Machine-learning estimates, not calculations

estimated r2SCAN gives interstitial Mn, q = +1 in GeO2 (rutile) an energy barrier for diffusion (excluding formation) of 0.88 eV.

ML-predicted HSE06 predicts that Mn at a site normally held by Al and S at a site normally held by N side by side in wurtzite AlN (space group P63mc) has an equilibrium binding energy at mid-gap of 1.03 eV.

surrogate HSE06 predicts that Te in place of one O atom paired with a Cu atom at an interstitial site in monoclinic HfO2 (remark: shallow levels aren't counted) has a transition level above valence band (+4/+2) of 1.5 eV.

ML-estimated HSE06 gives F on O's site next to interstitial N in HfZrO4 (space group Pc) (an ordered alloy) a pair binding energy for a Fermi level at the conduction band's bottom of 0.95 eV.